Estimated by a model fitted to DFT

Sc2O3 (Ia-3), mobile interstitial As carrying total charge -1, bixbyite by ML-predicted HSE06 → long-range migration barrier 1.42 eV
anatase (TiO2), Zn_Ti substitutional defect directly beside S on the O sublattice by ML-estimated HSE06 → binding energy in the neutral charge state 3.26 eV
zircon-type HfSiO4, F_O-Sc_Si pair by ML-estimated HSE06 (remark: shallow levels aren't counted) → ε(+1/0) − E_V 0.44 eV
hexagonal La2O3 (P-3m1), Be on La's site next to interstitial O by ML-HSE06 → neutral-state association energy 0.48 eV
zincite (ZnO), Ge on the Zn sublattice with a single Ag atom replacing Zn as its nearest neighbour by ML-predicted HSE06 (remark: shallow levels aren't counted) → transition level above valence band (+2/+1) 0.35 eV
Si2N2O (Cmc21), Cl_N substitution next to an extra, interstitial C atom by ML-HSE06 (remark: shallow levels aren't counted) → ε(0/-1) above the valence band maximum 5.25 eV
zinc-blende AlAs, Li substituting for Al paired with an extra, interstitial Cr atom by ML-predicted HSE06 (remark: shallow levels aren't counted) → transition level for +1/0 relative to the VBM 0.19 eV
InGaZnO4 (P2/m), nearest-neighbor pair of substitutional phosphorus on the zinc sublattice and magnesium on the indium site, an ordered alloy by ML-HSE06 → binding energy (attraction positive) for Mg_In(-1) + P_Zn(+3) → Mg_In–P_Zn(+2) 0.97 eV
zinc-blende ZnSe, N on the Se sublattice and P at a site normally held by Se side by side by ML-HSE06 → binding energy (positive if they attract) (N_Se(-1) + P_Se(+1) → N_Se–P_Se(0)) 0.92 eV
alpha-Al2O3 (R-3c), Ge on Al's site next to In on Al's site by ML-estimated HSE06 → fixed-charge binding energy for Ge_Al(+1) + In_Al(0) → Ge_Al–In_Al(+1) 0.06 eV
monoclinic HfO2 (P21/c), N_i interstitial beside an extra, interstitial N atom by estimated HSE06 (remark: shallow levels aren't counted) → E(+4/+2) − E_VBM 1.18 eV
rock-salt MgO, interstitial N, q = -3 by surrogate r2SCAN → migration enthalpy 2 eV